Surrogate-model predictions

[ML-predicted r2SCAN+rVV10] dirhodium phosphide (111) [Fm-3m]/rubidium telluride (111) [Fm-3m] stack (remark: this method failed a lab check: work of separation): interface separation energy = 0.61 J m-2